Estimates for ideal, clean interfaces

{"formula": "Fm-3m Pt(100) on P-3m1 AgScSe2(10-12)", "xc": "surrogate r²SCAN+rVV10", "remark": "this method failed a lab check: work of separation", "work of separation [J/m²]": 2.11}
{"formula": "orthorhombic perovskite SrNbO3(010)/cubic SrTiO3(100) stack", "xc": "surrogate r²SCAN+rVV10", "remark": "this method failed a lab check: work of separation", "work of separation [J/m²]": 3.31}